ML-r2SCAN+rVV10 with HSE06 band edges gives Tl(0001) in contact with rhombohedral perovskite-type LaAlO3(11−20) an n-SBH of 1.27 eV. ML-r2SCAN+rVV10 gives cadmium thioaluminate [C2/m, #12] (at 300 kelvin) a phonon thermal conductivity of the isotopically pure crystal of 3.6 W/mK.